C10H6F2Sb4 (space group R3m, No. 160) | ML-r2SCAN+rVV10 | hole mass: 1.36 m_e
CaLi4O6 (space group P-6c2, No. 188) | ML-r2SCAN+rVV10 | formation energy: -1.68 eV per atom